Values estimated by a neural network for real and hypothetical materials (not calculations)

formula; space group; method; remark; result
Na6SnBr7Cl; No. 19; ML-r²SCAN+rVV10; -; electron band mass 1.55 m0
garnet-type Mn3Fe2Ge3O12(211) slab; -; ML-r²SCAN+U; -; VBM depth below vacuum 5.63 eV
non-crystalline Si–Y–B–O (21.1 at.% Si, 10.4 at.% Y, 4.3 at.% B and 64.2 at.% O); -; ML-r²SCAN+rVV10; a learned potential made the glass; modulus of elasticity in tension 74 GPa
InGaP (81.25% In)–In0.5Al0.5As0.25P0.75 heterointerface on GaAs(001); -; ML-HSE06 with spin–orbit coupling; this method failed a lab check; valence band lineup (In0.8125Ga0.1875P measured from In0.5Al0.5As0.25P0.75) 0.19 eV